# Properties predicted by machine learning for materials that may not exist

We ran ML-r²SCAN and r²SCAN+rVV10 on orthorhombic Ca2MgBiSb [No. 36] and found that its static dielectric constant is 18.

When a Ge interstitial (Ge_i) in trigonal RaGe4O9 [No. 150] (in the growth that favours it most) is calculated with ML-r²SCAN with HSE06 band edges (remark: further charges may be stable), the defect formation energy with EF halfway between the VBM and CBM is 0.8 eV.